Machine-learning estimates, not calculations

According to ML-r2SCAN+rVV10, the RbHgF₃(110)/Si(110) interface has a work of separation W_sep of 2.9 J/m2.